Surrogate-model predictions

| compound | symmetry | case | method | remark | result |
|---|---|---|---|---|---|
| baddeleyite (zirconium oxide) | - | (Ca_Zr + B_Zr) complex | ML-estimated HSE06 | shallow levels aren't counted | transition level above valence band (+1/0) 0.78 eV |
| alpha-quartz silicon(IV) oxide | P3_221 | (Be_i + Br_O) complex | ML-HSE06 | shallow levels aren't counted | transition level above valence band (+1/-1) 6.39 eV |
| polar orthorhombic hafnium dioxide | Pca2_1 | (Fe_i + Ti_Hf) complex | ML-HSE06 | shallow levels aren't counted | transition level above valence band (+1/0) 3.41 eV |
| alpha-aluminium oxide | R-3c | vanadium at an interstitial site complexed with Mg on the Al site | ML-HSE06 | shallow levels aren't counted | transition level above valence band (-1/-2) 7.83 eV |
| 4H-carborundum | P6_3mc | (Ni_i + O_C) complex | surrogate HSE06 | shallow levels aren't counted | transition level above valence band (0/-1) 2.93 eV |
| h-BN | P63/mmc | In on B's site next to La on B's site | surrogate HSE06 | shallow levels aren't counted | transition level above valence band (0/-1) 4.77 eV |
| zinc-blende InP | F-43m | Sb on In's site next to Zn on In's site | estimated HSE06 | shallow levels aren't counted | transition level above valence band (+1/0) 1.1 eV |
| α-gallium mononitride | - | (W_Ga + Ge_Ga) complex | ML-HSE06 | shallow levels aren't counted | transition level above valence band (+2/+1) 2.49 eV |
| c-elemental silicon | - | (Te_Si + Ag_Si) complex | ML-predicted HSE06 | shallow levels aren't counted | transition level above valence band (+2/+1) 0.03 eV |
| w-aluminium nitride | - | (Ta_Al + Sc_Al) complex | ML-predicted HSE06 | shallow levels aren't counted | transition level above valence band (0/-1) 5.28 eV |
| wurtzite beryllium monoxide | - | (Cu_i + V_O) complex | ML-HSE06 | shallow levels aren't counted | transition level above valence band (+3/+2) 2.35 eV |
| zircon-type ZrSiO4 | - | (V_Si + S_O) complex | estimated HSE06 | shallow levels aren't counted | transition level above valence band (-1/-2) 3.64 eV |
| rhombohedral lanthanum aluminum oxide | R-3c | (F_i + Sb_Al) complex | estimated HSE06 | shallow levels aren't counted | transition level above valence band (+3/+2) 0.06 eV |
| C | Fd-3m | Zr on C's site next to interstitial K | ML-predicted HSE06 | shallow levels aren't counted | transition level above valence band (+1/-1) 5.13 eV |
| cubic scandium(III) oxide | - | vanadium at an interstitial site complexed with Ti on the Sc site | ML-predicted HSE06 | shallow levels aren't counted | transition level above valence band (+2/+1) 3.54 eV |
| zinc-blende SiGe | F-43m | In on Si's site next to Li on Ge's site, an ordered alloy | ML-estimated HSE06 | shallow levels aren't counted | transition level above valence band (-1/-2) 0.59 eV |
| ZB gallium monoarsenide | - | (Na_Ga + Cu_Ga) complex | ML-predicted HSE06 | shallow levels aren't counted | transition level above valence band (0/-1) 0.22 eV |
| HfZrO4 | Pc | Be on Zr's site next to a vacancy of Hf, an ordered alloy | ML-predicted HSE06 | shallow levels aren't counted | transition level above valence band (-2/-3) 2.03 eV |
| zinc-blende gallium(III) antimonide | - | (Co_i + Si_Ga) complex | ML-estimated HSE06 | shallow levels aren't counted | transition level above valence band (+2/0) 0.65 eV |
| 2H-WSe2 | P63/mmc | Ga on W's site next to Mo on W's site | ML-HSE06 | shallow levels aren't counted | transition level above valence band (-1/-2) 0.62 eV |